Within ML-r²SCAN+rVV10, the (001) surface of YSbSe₃ (space group P2₁/m, monoclinic) is found to have an ionization potential of 5.8 eV.

Within ML-r²SCAN with hybrid band edges, the a-Mg₀.₉Ta₀.₁O₀.₇N₀.₃–GaN interface (remark: a learned potential made the glass; this method failed a lab check) is found to have a conduction band offset ΔEc (positive if lower in GaN) of 0.5 eV.

Within ML-r2SCAN, HfGe₂ (space group Cmcm, orthorhombic) is found to have an electrical resistivity at 300 K of 26 μΩ·cm.

AlNOF4 (space group Pmmn) was studied in ML-r²SCAN+rVV10, where its me* equals 9 m₀.

Within ML-r2SCAN, the (112) surface of ErRhSi3 (space group C2/m) is found to have a workfunction of 4.3 eV.

Within ML-DD-RSH-CAM, Ge on Se's site in GeSe2 (space group I-42d) (remark: further charges may be stable) is found to have a (0/-) charge transition level above the VBM of 1.8 eV.

Within an ML model of a dielectric-dependent hybrid+SOC, the β-(Al₀.₂₅Ga₀.₇₅)₂O₃/β-Al₀.₅In₀.₂₅Ga₁.₂₅O₃ heterojunction, (2̄01) orientation, at the in-plane lattice constant of β-Al₁.₅Ga₀.₅O₃ (remark: this method failed a lab check) is found to have a conduction band offset ΔEc (positive if lower in β-Al₀.₅Ga₁.₅O₃) of -0.2 eV.

Within ML-r2SCAN, the (001) surface of SrLu₂O₄ (space group Pnma, orthorhombic) (from the bulk band edges) is found to have an ionization potential of 5.5 eV.